Rough figures, taken from calculations and perturbed at random.

The top of the highest hop in which the guest moves that approximate r2SCAN assigns to migration of the Ga$_{C}$–v$_{C}$ pair in cubic C (Fd$\bar{3}$m, diamond-cubic, doubly negative, unpaired electrons: 1) (remark: r2SCAN's barrier changed by -0.39 eV from the smaller supercell to the larger, so it may not be converged in the cell's size) is 8.25 eV.
With the approximate HSE06 functional, the binding energy (positive if they attract) (between neutral defects) for the (O$_{i}$ + Ta$_{Hf}$) complex in monoclinic HfZrO$_4$ (Pc, modeled as an ordered alloy) (remark: the host may rearrange around Ta_Hf–O_i(0)) works out to about 2.5 eV.
Method: approximate r2SCAN; property: valence band offset (Ge less Si); structure: the junction formed by a layer of Ge on (001)-oriented Si; value: about 0.96 eV.
For the (O$_{i}$ + v$_{Si}$) complex in zinc-blende SiGe (modeled as an ordered alloy) (remark: v_Si–O_i(0) can rearrange into a lower defect; v_Si–O_i(-1) can rearrange into a lower defect), the approximate HSE06 transition level above valence band (0/-1) is about 0.22 eV.
Within the approximate HSE06 approximation, the binding energy (positive if they attract) (v_As(-1) + H_i(-1) → v_As–H_i(-2)) for the (H$_{i}$ + v$_{As}$) complex in B3 AlAs takes the value about 0.75 eV.
What does approximate r2SCAN give for the free energy of segregation to grain boundaries of Br in Ag at 650 K? -0.4 eV.
For Be on In's site next to Se on P's site in zinc-blende InP (F-43m), approximate HSE06 gives the binding energy (positive if they attract) (between neutral defects) as about 1.30 eV.
Using approximate r²SCAN+rVV10, we find that the work of separation for 1T-PtTe$_2$ (0001) on an orthorhombic SrGd$_2$O$_4$ (001) substrate (remark: this method failed a lab check: work of separation) is 1.0 J/m².
As for In$_x$Ga$_{1-x}$P (x = 0.9375)/InAs$_{1-x}$P$_x$ (x = 0.875) (substrate: InP(001)), the hole barrier from the first layer into the second with approximate HSE06+SOC comes out at about 0.30 eV.
For monolayer Bi2Se3 on TiS2, the approximate r²SCAN+rVV10 unrelaxed work of separation is 0.12 J/m².
Q: What is the approximate r2SCAN migration barrier (in all three dimensions) for migration of the Zn$_{Ni}$–v$_{Ni}$ pair in cubic Ni (Fm$\bar{3}$m, fcc)? A: 1.1 eV.
Approximate r²SCAN (VASP, on a learned potential's structure, cutoff ev: 450, mesh ang: 45) | a Σ5(210) grain boundary in Cu with C at interstitial site 3 (2-fold supercell) | segregation energy per defect | -1.01 eV
The approximate HSE06+SOC prediction for the electron barrier from the first layer into the second of Al$_x$Ga$_{1-x}$P (x = 0.1875)/Zn$_x$Mg$_{1-x}$S (x = 0.875) (substrate: Al$_{0.1875}$Ga$_{0.8125}$P(110)) (remark: this method failed a lab check: barrier for electrons) is 0.02 eV.
The approximate r²SCAN with hybrid band edges functional places the hole barrier for Mg$_{0.5}$Si$_{0.5}$O$_{0.91}$N$_{0.39}$ deposited on 4H-SiC (remark: a learned potential made the glass) at 1.55 eV.
At the approximate HSE06 level, the binding energy (positive if they attract) (between neutral defects) for the (N$_{Si}$ + Al$_{Si}$) complex in diamond cubic Si is 1.8 eV.
[approximate r2SCAN] The shift of the band offsets (Al0.25Ga0.75N less GaN) for interfacial In occupying Al or Ga lattice sites in the Al$_{0.25}$Ga$_{0.75}$N/GaN(0001) heterostructure (2D concentration of 2.85×10¹⁴ atoms per cm²) is about -0.09 eV.
